# Approximate values from a learned model for known or invented materials (not first-principles results)

ScGeBO<sub>5</sub> [P2<sub>1</sub>/c, monoclinic]
functional: ML-r²SCAN shifted to the HSE06 gap
birefringence at 589 nm: 0.040

MgFe<sub>2</sub>Si<sub>2</sub>O<sub>8</sub> [P2<sub>1</sub>/c, monoclinic]
functional: ML-r²SCAN+U shifted to the HSE06 gap
birefringence at 589 nm: 0.050

CrTePb<sub>3</sub>O<sub>9</sub> [I-4, tetragonal]
functional: ML-r²SCAN shifted to the HSE06 gap
birefringence at 589 nm: 0.088

YMg3CdAgS6 [P3]
functional: ML-r²SCAN shifted to the HSE06 gap
birefringence at 589 nm: 0.033

Zn<sub>4</sub>NaSbO<sub>7</sub> [P6<sub>3</sub>mc, hexagonal]
functional: ML-r²SCAN shifted to the HSE06 gap
birefringence at 589 nm: 0.0070

C11H8N2OPbS [P-1]
functional: ML-r²SCAN+rVV10 shifted to the HSE06 gap
birefringence at 589 nm: 0.57

Zn2MnHfO6 [P1]
functional: ML-r²SCAN+U shifted to the HSE06 gap
birefringence at 589 nm: 0.071

CuNa<sub>3</sub>O<sub>2</sub> [Ibam, orthorhombic]
functional: ML-r²SCAN shifted to the HSE06 gap
birefringence at 589 nm: 0.063

GeOBr [Pmmn, orthorhombic]
functional: ML-r²SCAN+U+rVV10 shifted to the HSE06 gap
birefringence at 589 nm: 0.41

K4GeO4 [Pbcn]
functional: ML-r²SCAN shifted to the HSE06 gap
birefringence at 589 nm: 0.0069

TaBa<sub>3</sub>As<sub>3</sub>O [P-1, triclinic]
functional: ML-r²SCAN+rVV10 shifted to the HSE06 gap
birefringence at 589 nm: 0.81

Ga<sub>2</sub>CaSr<sub>2</sub>O<sub>6</sub> [I4/mmm, tetragonal]
functional: ML-r²SCAN shifted to the HSE06 gap
birefringence at 589 nm: 0.040